Machine-learning estimates, not calculations

Hf0.5Zr0.5O2 in hafnia's polar orthorhombic form, with Hf and Zr in alternate (001) planes, Ge on Zr's site next to Si on Zr's site / surrogate HSE06 / binding energy evaluated at mid-gap: 0.6 eV